Estimates, from a fitted model

# ML-estimated band-gap energy [eV]; ML-estimated shear modulus [GPa]
magnesium sodium bromide MgNa2Br4 6.11 10.8
silver praseodymium sulfide AgPrS2 2.07 28.5
rubidium silver tin selenide RbAgSnSe3 1.59 10.2
CaCuSO 1.59 29.3
Ca3PBr3 3.17 23.6
orthorhombic PbEuBO4 (No. 62) 2.94 36.6
Bi5I0.3O7Br0.7 2.82 22.9
CrN2(SrO2)6 2.17 35.5